| compound | space group | method | refractive index at 589 nm |
|---|---|---|---|
| CsAg2FeV2O8 | P-3 | ML-r2SCAN+U shifted to the HSE06 gap | 2.2 |
| La$_2$OSeCl$_2$ | P6$_3$/m | ML-r2SCAN shifted to the HSE06 gap | 2.2 |
| Cu$_5$Cr$_2$O$_{18}$As$_4$ | C2 | ML-r2SCAN+U shifted to the HSE06 gap | 2.1 |
| Pb$_3$AsF$_3$ | P3m1 | ML-r2SCAN shifted to the HSE06 gap | 3.3 |
| CaRaBaAs$_2$ | Ibam | ML-r2SCAN+rVV10 shifted to the HSE06 gap | 3.4 |
| Mo$_2$MnRbO$_8$ | C2/m | ML-r2SCAN+U shifted to the HSE06 gap | 1.9 |
| CaLi$_2$P$_2$ | I4/mmm | ML-r2SCAN shifted to the HSE06 gap | 3.4 |
| In$_2$Na$_2$S$_3$Se | C2 | ML-r2SCAN+rVV10 shifted to the HSE06 gap | 2.3 |
| NpIrBr12 | P2/c | ML-r2SCAN+rVV10 shifted to the HSE06 gap | 2.1 |
| NaBS$_2$ | I$\bar{4}$2d | an ML model of an independent-particle absorption spectrum (r2SCAN+rVV10, shifted to HSE06's gap) | 2.3 |
| ZnLiF$_3$ | R3c | ML-r2SCAN shifted to the HSE06 gap+SOC | 1.5 |
| Sr$_3$ON$_4$ | I4/mmm | ML-r2SCAN+rVV10 shifted to the HSE06 gap | 2.7 |